Formula	Functional	Remark	Valence-band edge of the first layer above that of the second layer [eV]
junction between BaHf0.5Ge0.5O3 and K0.5Ag0.5Ta0.75Nb0.25O3 grown on KTaO3(001)	an ML model of a dielectric-dependent hybrid+SOC	this method failed a lab check	-0.43
junction between LaScO3 and BiIn0.25Lu0.75O3 grown on AgTaO3(001)	an ML model of a dielectric-dependent hybrid+SOC	this method failed a lab check	-1.02
PbZr0.25Ti0.75O3/KNbO3 on PbZr0.25Ti0.75O3(001)	an ML model of a dielectric-dependent hybrid+SOC	this method failed a lab check	0.87
β-Ga2O3/β-AlIn0.25Ga0.75O3 on β-Al0.25In0.5Ga1.25O3(001)	an ML model of a dielectric-dependent hybrid+SOC	this method failed a lab check	0.18
LaAl0.75Sc0.25O3/PbTiO3 on SrTiO3(001)	an ML model of a dielectric-dependent hybrid+SOC	this method failed a lab check	-1.20
KTa0.25Sb0.75O3/CaZrO3 on BaHf0.25Ti0.75O3(001)	an ML model of a dielectric-dependent hybrid+SOC	this method failed a lab check	-0.10
β-Al0.5Ga1.5O3/β-Al0.5In0.25Ga1.25O3 on β-Al1.5Ga0.5O3(−201)	an ML model of a dielectric-dependent hybrid+SOC	this method failed a lab check	-0.26
junction between SrZrO3 and K0.5Ag0.5NbO3 grown on KTaO3(001)	an ML model of a dielectric-dependent hybrid+SOC	this method failed a lab check	-0.81
junction between NaTaO3 and NaNb0.75Sb0.25O3 grown on AgNbO3(001)	an ML model of a dielectric-dependent hybrid+SOC	this method failed a lab check	-0.02
K0.5Ag0.5Nb0.75Sb0.25O3/La0.5Y0.5ScO3 on SrHfO3(001)	an ML model of a dielectric-dependent hybrid+SOC	this method failed a lab check	0.27
junction between Sr0.5Pb0.5ZrO3 and Ba0.5Pb0.5HfO3 grown on SrSnO3(001)	an ML model of a dielectric-dependent hybrid+SOC	this method failed a lab check	0.44
junction between LaAlO3 and NaNbO3 grown on SrTiO3(001)	an ML model of a dielectric-dependent hybrid+SOC	this method failed a lab check	0.10